Estimated by a model fitted to DFT

With surrogate r²SCAN+rVV10, we obtain for LaPt2(100) deposited on NdPt2(100) a work of separation (WoS) of 3.85 J/m2.
Calculations on Ni3Ge(100) deposited on ScPt(110) with surrogate r²SCAN+rVV10 yield a work of separation (WoS) of 3.94 J/m2.
With surrogate r²SCAN+rVV10, we obtain for AlF3(10-14) deposited on Sr3SiO(100) a work of separation (WoS) of 0.83 J/m2.
Calculations on NbRu(101) deposited on hexagonal MoTe2(0001) with surrogate r²SCAN+rVV10 (remark: this method failed a lab check: work of separation) yield a work of separation (WoS) of 1.38 J/m2.
With surrogate r²SCAN+rVV10, we obtain for IrO2(101) deposited on Ni3Sn4(100) a work of separation (WoS) of 2.36 J/m2.
With surrogate r²SCAN+rVV10, we obtain for In(101) deposited on TaP(001) a work of separation (WoS) of 3.07 J/m2.
Calculations on TiB(001) deposited on FeGa3(001) with surrogate r²SCAN+rVV10 (remark: this method failed a lab check: work of separation) yield a work of separation (WoS) of 3.77 J/m2.
With surrogate r²SCAN+rVV10, we obtain for BaNb4O6(100) deposited on PbS(100) (remark: this method failed a lab check: work of separation) a work of separation (WoS) of 1.65 J/m2.
With surrogate r²SCAN+rVV10, we obtain for Nb(110) deposited on InGaP2(100) [zincblende (110)] (remark: this method failed a lab check: work of separation) a work of separation (WoS) of 2.8 J/m2.
With surrogate r²SCAN+rVV10, we obtain for Nb3Sn(111) deposited on Nb3Te(100) a work of separation (WoS) of 3.89 J/m2.
Calculations on Mg2Ge(110) deposited on RbCl(110) with surrogate r²SCAN+rVV10 yield a work of separation (WoS) of 0.57 J/m2.
With surrogate r²SCAN+rVV10, we obtain for AgGaTe2(110) deposited on BiOF(001) a work of separation (WoS) of 0.34 J/m2.
Calculations on PdCoO2(0001) deposited on Pd3Sn(111) with surrogate r²SCAN+rVV10 yield a work of separation (WoS) of 4.11 J/m2.
Calculations on a film of NiAl(110) on Al-terminated LiAlO2(101) with surrogate r²SCAN+rVV10 (remark: this method failed a lab check: a work of adhesion's change between two substrates) yield an interfacial cleavage energy of 1.79 J/m2.
With surrogate r²SCAN+rVV10, we obtain for Fe(110) deposited on RbBr(100) (remark: this method failed a lab check: work of separation) a work of separation (WoS) of 0.27 J/m2.
With surrogate r²SCAN+rVV10, we obtain for hexagonal CdSe(10-10) deposited on XeF3(10-1) a work of separation (WoS) of 0.36 J/m2.
Calculations on Pt2Ge(10-10) deposited on Nb(110) with surrogate r²SCAN+rVV10 yield a work of separation (WoS) of 4.58 J/m2.
With surrogate r²SCAN+rVV10, we obtain for Ag(110) deposited on Bi2Se3O10(100) (remark: this method failed a lab check: work of separation) a work of separation (WoS) of 0.68 J/m2.
With surrogate r²SCAN+rVV10, we obtain for LaSb(100) deposited on ZrMo2(111) a work of separation (WoS) of 2.44 J/m2.
With surrogate r²SCAN+rVV10, we obtain for I-42d AgInTe2(001) on Fm-3m LiF(100) a work of separation (WoS) of 0.15 J/m2.
With surrogate r²SCAN+rVV10, we obtain for TaC(100) deposited on BaI2(001) (remark: this method failed a lab check: work of separation) a work of separation (WoS) of 0.48 J/m2.
Calculations on PtTe2(0001) deposited on ZnAl2S4(111) with surrogate r²SCAN+rVV10 (remark: this method failed a lab check: work of separation) yield a work of separation (WoS) of 0.69 J/m2.
With surrogate r²SCAN+rVV10, we obtain for 6H SiC(0001)A deposited on B6As(01-12) a work of separation (WoS) of 3.44 J/m2.
With surrogate r²SCAN+rVV10, we obtain for YbIn(110) deposited on Dy(10-11) a work of separation (WoS) of 1.87 J/m2.